Estimates for ideal, clean interfaces

Compound, Functional, Remark, Work of separation [J/m²]
Nb5N6(0001)/Mo(110), ML-r2SCAN+rVV10, -, 2.4
BaMoO3(100)/HgF2(111), ML-r2SCAN+rVV10, this method failed a lab check: work of separation, 2.78
P6/mmm YCu5(10-10) on C2/m Ni3Sn4(001), ML-r2SCAN+rVV10, -, 2.46
Pm-3m ScAl3(100) on I-43d Y2C3(100), ML-r2SCAN+rVV10, -, 2.19